Surrogate-model predictions

## Cmcm TaB(111) on Fm-3m ScSe(100)
ML-r2SCAN+rVV10 results
work of separation: 1.85 J/m²

## Zr-terminated ZrB2(0001) (aluminium diboride type) with a Re(0001) overlayer
ML-r2SCAN+rVV10 results
remark: this method has passed no lab check, and failed one on pairs that react
work of separation: 4.93 J/m²

## ScAl3(111) (Pm-3m) grown on NbIr3(110) (Pm-3m)
ML-r2SCAN+rVV10 results
work of separation: 4.81 J/m²

## P21/m Pt6Si5(001) on Fm-3m Ag(110)
ML-r2SCAN+rVV10 results
work of separation: 2.26 J/m²

## I4/m Ga2Te5(101) on R-3m NaLuS2(0001)
ML-r2SCAN+rVV10 results
work of separation: 0.34 J/m²

## HfW2(110) (Fd-3m) grown on Si3Ge(112) (P-4m2) [diamond structure (110)]
ML-r2SCAN+rVV10 results
remark: this method failed a lab check: work of separation
work of separation: 4.91 J/m²

## Ta2AlC(0001) (P63/mmc) grown on YCu5(10-10) (P6/mmm)
ML-r2SCAN+rVV10 results
work of separation: 3.85 J/m²

## In(101) (I4/mmm) grown on LaFeO3(110) (Pnma)
ML-r2SCAN+rVV10 results
remark: this method failed a lab check: work of separation
work of separation: 0.95 J/m²

## Pmmn TaNi3(010) on Pm-3m Na3OCl(110)
ML-r2SCAN+rVV10 results
remark: this method failed a lab check: work of separation
work of separation: 1.49 J/m²

## Co2MnSi(110) (Fm-3m) grown on ZnSnP2(100) (I-42d)
ML-r2SCAN+rVV10 results
remark: this method failed a lab check: work of separation
work of separation: 2.03 J/m²

## YNi2(111) (Fd-3m) grown on LiTl(111) (Pm-3m)
ML-r2SCAN+rVV10 results
work of separation: 2.4 J/m²

## Ca4P2O(001) (I4/mmm) grown on InAs(100) (F-43m)
ML-r2SCAN+rVV10 results
work of separation: 0.94 J/m²

## F-43m CdTe(100) on Pbcn AlTaO4(010)
ML-r2SCAN+rVV10 results
work of separation: 0.59 J/m²

## InTe(111) (Fm-3m) grown on LaPb3(111) (Pm-3m)
ML-r2SCAN+rVV10 results
work of separation: 0.84 J/m²

## R-3m LiCoO2(10-14) on I41/a BaMoO4(001)
ML-r2SCAN+rVV10 results
work of separation: 0.83 J/m²

## NbGe2(10-10) (P6222) grown on FeNi3(100) (Pm-3m)
ML-r2SCAN+rVV10 results
work of separation: 3.91 J/m²

## LaMg(110) (Pm-3m) grown on Bi2Al4O9(010) (Pbam)
ML-r2SCAN+rVV10 results
remark: this method failed a lab check: work of separation
work of separation: 2.74 J/m²

## Im-3m W(111) on P42/mnm GeO2(101)
ML-r2SCAN+rVV10 results
remark: this method failed a lab check: work of separation
work of separation: 3.34 J/m²

## P4/mmm TaRu(101) on Fm-3m ZrO2(110)
ML-r2SCAN+rVV10 results
remark: this method failed a lab check: work of separation
work of separation: 2.56 J/m²

## Ni2Si(100) (Co2Si type) with a Ca(001) overlayer
ML-r2SCAN+rVV10 results
remark: this method has passed no lab check, and failed one on pairs that react
work of separation: 2.48 J/m²

## Fm-3m PrH2(111) on Cmcm LaRh(010)
ML-r2SCAN+rVV10 results
work of separation: 1.07 J/m²

## AcH2(111) (Fm-3m) grown on Nb2Se3(10-1) (P21/m)
ML-r2SCAN+rVV10 results
work of separation: 1.34 J/m²

## P63/mmc PtSn(10-10) on Fm-3m RbBr(110)
ML-r2SCAN+rVV10 results
remark: this method failed a lab check: work of separation
work of separation: 0.45 J/m²

## VB(010) (Cmcm) grown on Ca2Si(100) (Pnma)
ML-r2SCAN+rVV10 results
remark: this method failed a lab check: work of separation
work of separation: 2.36 J/m²